Estimates, from a fitted model

Table. ML-estimated shear modulus [GPa].
Cr3O = 90
Al2(MnSi)3 = 90
yttrium difluoride = 38
SrSnS3 (Pnma, #62) = 29
Al0.72Ga0.08Co6.32Mo0.88 (Pm-3m) = 90
Ho0.85Dy0.15 = 26
Ru3C = 130
Pd5Re24 (I-43m) = 170
Nb0.762B1.2Ge0.8 = 140
Ti6AlSiC3.94N0.06 = 140
Hf3GeC2 = 130
SrTi2Cl6O14 = 16
Al0.68Si0.12Co6.32W0.88 = 100
Ag0.06Sn0.94O = 23
titanium monochloride = 25
Ho2TeS2 (P-3m1, #164) = 29